Estimates, from a fitted model

Columns: ML-estimated fundamental gap [electronvolts]; ML-estimated hardness [GPa]; ML-estimated volume per atom [Å³]
SrP₂Cu₂O₈ | 2.74 5.4 12.5
CuCo(CN)₄ | 3.08 2.80 16.5
KCd₄Ga₅Te₁₂ | 1.58 1.80 32
MnTiB₁.₈N₀.₂O₆ | 2.37 7.4 9.7
Cd₀.₈Mg₀.₂Se | 2.16 1.08 28
V₁.₈Ge₀.₂O₃ | 0.51 13.8 10.0
Cd3As0.3P1.7 | 0.46 2.02 23
Sr₀.₂Ba₁.₈TeO (P4/nmm) | 2.91 2.17 31
FePWO₇ | 2.51 6.2 13.2
Pd₂SbS₁.₆₇Se₀.₃₃I₃ (Cmcm) | 1.25 1.18 29
K₂In₂P₂S₉ | 2.99 1.71 26
Ba₀.₇₈Sr₀.₂₂Si₂ | 1.22 4.13 26
TbIn₃S₅.₄Se₀.₆ | 1.43 2.43 23
Yb4Cr5S13 | 0.99 4.60 18.7
Zn₃Cu₂Ge₂S₈ | 2.26 3.84 19.6
RbErCdS3 | 3.22 1.82 26